Machine-learning estimates, not calculations

| Crystal | Functional | Remark | Interface separation energy [J/m²] |
|---|---|---|---|
| NiSi$_2$(111) (Fm$\bar{3}$m) grown on RbF(100) (Fm$\bar{3}$m) | ML-r2SCAN+rVV10 | this method failed a lab check: work of separation | 0.39 |
| In(001) (I4/mmm) grown on ScPtSb(110) (F$\bar{4}$3m) | ML-r2SCAN+rVV10 | this method failed a lab check: work of separation | 1.45 |